Estimated by a model fitted to DFT

HfO2 (space group Pca21, no. 29), fluorine atom occupying an oxygen lattice site paired with interstitial cobalt (F_O–Co_i) by surrogate HSE06 hybrid DFT -> E_b for Fermi level at the host's own trapped hole's level (positive if bound) -0.52 eV
zircon-type HfSiO4, beryllium atom occupying a silicon lattice site paired with a phosphorus atom occupying a silicon lattice site (Be_Si–P_Si) by estimated HSE06 hybrid DFT -> E_b for neutral defects (positive if bound) 5.68 eV
quartz (SiO2) (space group P3221, no. 154), iron atom occupying a silicon lattice site paired with a gallium atom occupying a silicon lattice site (Fe_Si–Ga_Si) by estimated HSE06 hybrid DFT -> E_b for neutral defects (positive if bound) 1.02 eV
alpha-Al2O3 (space group R-3c), F on O's site next to Na on Al's site by surrogate HSE06 hybrid DFT -> E_b for F_O⁺ + Na_Al⁰ ⇌ (F_O-Na_Al)⁺ (positive if bound) 0.96 eV
C (space group Fd-3m), Sn on C's site next to interstitial Fe by surrogate HSE06 hybrid DFT -> E_b for Sn_C⁰ + Fe_i⁰ ⇌ (Sn_C-Fe_i)⁰ (positive if bound) 0.44 eV
ZnTe, lanthanum atom occupying a zinc lattice site paired with a nitrogen atom occupying a tellurium lattice site (La_Zn–N_Te) by ML-predicted HSE06 hybrid DFT -> E_b for neutral defects (positive if bound) 3.09 eV
monoclinic ZrO2 (space group P21/c), Sr on Zr's site next to Zn on Zr's site by ML-estimated HSE06 hybrid DFT -> E_b for Sr_Zr⁰ + Zn_Zr²⁻ ⇌ (Sr_Zr-Zn_Zr)²⁻ (positive if bound) 1.49 eV
3C-SiC (space group F-43m, no. 216), aluminum atom occupying a carbon lattice site paired with interstitial sodium (Al_C–Na_i) by estimated HSE06 hybrid DFT -> E_b for Al_C⁻ + Na_i⁺ ⇌ (Al_C-Na_i)⁰ (positive if bound) 0.88 eV
bixbyite In2O3 (space group Ia-3, no. 206), yttrium atom occupying an indium lattice site paired with interstitial hydrogen (Y_In–H_i) by ML-HSE06 hybrid DFT -> E_b for Y_In⁰ + H_i⁺ ⇌ (Y_In-H_i)⁺ (positive if bound) 0.1 eV
Si2N2O (space group Cmc21), Sc on Si's site next to interstitial F by ML-HSE06 hybrid DFT -> E_b for Sc_Si⁻ + F_i³⁻ ⇌ (Sc_Si-F_i)⁴⁻ (positive if bound) -0.52 eV
CdTe, carbon atom occupying a tellurium lattice site paired with a phosphorus atom occupying a tellurium lattice site (C_Te–P_Te) by estimated HSE06 hybrid DFT -> E_b for p-type limit, E_F = E_v (positive if bound) 0.88 eV
MgO, titanium atom occupying a magnesium lattice site paired with a titanium atom occupying a magnesium lattice site (Ti_Mg–Ti_Mg) by estimated HSE06 hybrid DFT -> E_b for Ti_Mg⁺ + Ti_Mg⁺ ⇌ (Ti_Mg-Ti_Mg)²⁺ (positive if bound) -0.23 eV
α-SnO, indium atom occupying a tin lattice site paired with a scandium atom occupying a tin lattice site (In_Sn–Sc_Sn) by estimated HSE06 hybrid DFT -> E_b for neutral defects (positive if bound) 0.82 eV
CuAu-type In0.5Ga0.5As, boron atom occupying a gallium lattice site paired with an yttrium atom occupying an indium lattice site (B_Ga–Y_In), ordered alloy phase by ML-predicted HSE06 hybrid DFT -> E_b for neutral defects (positive if bound) 0.07 eV
2H-MoS2 (space group P63/mmc), interstitial Cu next to interstitial K by estimated HSE06 hybrid DFT -> E_b for Cu_i⁺ + K_i⁺ ⇌ (Cu_i-K_i)²⁺ (positive if bound) -0.25 eV
InGaZnO4 (space group P2/m), La on Ga's site next to a vacancy of In, an ordered alloy by ML-predicted HSE06 hybrid DFT -> E_b for La_Ga⁰ + V_In²⁻ ⇌ (La_Ga-V_In)²⁻ (positive if bound) 0.72 eV
monoclinic Ga2O3, phosphorus atom occupying a gallium lattice site paired with interstitial iron (P_Ga–Fe_i) by estimated HSE06 hybrid DFT -> E_b for P_Ga²⁺ + Fe_i⁰ ⇌ (P_Ga-Fe_i)²⁺ (positive if bound) 0.2 eV
rutile GeO2 (space group P42/mnm), Ca on Ge's site next to Ca on Ge's site by surrogate HSE06 hybrid DFT -> E_b for E_F = E_v + E_g/2 (positive if bound) -0.55 eV
beta-Si3N4 (space group P63/m, no. 176), carbon atom occupying a silicon lattice site paired with a strontium atom occupying a silicon lattice site (C_Si–Sr_Si) by estimated HSE06 hybrid DFT -> E_b for C_Si⁰ + Sr_Si²⁻ ⇌ (C_Si-Sr_Si)²⁻ (positive if bound) 1.38 eV
rutile TiO2 (space group P42/mnm, no. 136), manganese atom occupying a titanium lattice site paired with an yttrium atom occupying a titanium lattice site (Mn_Ti–Y_Ti) by ML-HSE06 hybrid DFT -> E_b for Mn_Ti⁻ + Y_Ti⁻ ⇌ (Mn_Ti-Y_Ti)²⁻ (positive if bound) -0.02 eV
GaN, carbon atom occupying a nitrogen lattice site paired with a selenium atom occupying a nitrogen lattice site (C_N–Se_N) by surrogate HSE06 hybrid DFT -> E_b for neutral defects (positive if bound) 2.91 eV
ordered Hf0.5Zr0.5O2 (space group Pc, no. 7), oxygen antisite on the hafnium site paired with a selenium atom occupying an oxygen lattice site (O_Hf–Se_O), ordered alloy phase by estimated HSE06 hybrid DFT -> E_b for O_Hf²⁺ + Se_O²⁺ ⇌ (O_Hf-Se_O)⁴⁺ (positive if bound) 2.99 eV
tetragonal SrTiO3 (space group I4/mcm, no. 140), beryllium atom occupying a strontium lattice site paired with an iron atom occupying a titanium lattice site (Be_Sr–Fe_Ti) by estimated HSE06 hybrid DFT -> E_b for Be_Sr⁰ + Fe_Ti⁰ ⇌ (Be_Sr-Fe_Ti)⁰ (positive if bound) 0.1 eV
diamond cubic Si (space group Fd-3m), P on Si's site next to interstitial Li by ML-HSE06 hybrid DFT -> E_b for neutral defects (positive if bound) -0.01 eV
zinc-blende Si0.5Ge0.5, zinc atom occupying a germanium lattice site paired with interstitial hydrogen (Zn_Ge–H_i), ordered alloy phase by surrogate HSE06 hybrid DFT -> E_b for Zn_Ge²⁻ + H_i⁺ ⇌ (Zn_Ge-H_i)⁻ (positive if bound) 1.21 eV
BN (space group F-43m), Mo on B's site next to Si on B's site by surrogate HSE06 hybrid DFT -> E_b for Mo_B³⁺ + Si_B⁺ ⇌ (Mo_B-Si_B)⁴⁺ (positive if bound) -2.15 eV
wurtzite ZnO (space group P63mc), Li on Zn's site next to Si on O's site by ML-HSE06 hybrid DFT -> E_b for Li_Zn⁻ + Si_O⁺ ⇌ (Li_Zn-Si_O)⁰ (positive if bound) 1.23 eV
fluorite CaF2, silicon atom occupying a calcium lattice site paired with interstitial manganese (Si_Ca–Mn_i) by ML-estimated HSE06 hybrid DFT -> E_b for Si_Ca⁰ + Mn_i⁰ ⇌ (Si_Ca-Mn_i)⁰ (positive if bound) 1.9 eV
AlN, silicon atom occupying an aluminum lattice site paired with interstitial chlorine (Si_Al–Cl_i) by ML-HSE06 hybrid DFT -> E_b for Si_Al⁻ + Cl_i⁻ ⇌ (Si_Al-Cl_i)²⁻ (positive if bound) 0.87 eV
diamond-cubic Ge (space group Fd-3m), S on Ge's site next to interstitial vanadium (V, which isn't a vacancy) by estimated HSE06 hybrid DFT -> E_b for S_Ge⁰ + vanadium_i⁰ ⇌ (S_Ge-vanadium_i)⁰ (positive if bound) 1.42 eV
2H-WS2, aluminum atom occupying a tungsten lattice site paired with interstitial fluorine (Al_W–F_i) by ML-predicted HSE06 hybrid DFT -> E_b for Al_W²⁻ + F_i⁻ ⇌ (Al_W-F_i)³⁻ (positive if bound) -0.66 eV
InP, arsenic atom occupying an indium lattice site paired with a strontium atom occupying an indium lattice site (As_In–Sr_In) by ML-HSE06 hybrid DFT -> E_b for neutral defects (positive if bound) 1.53 eV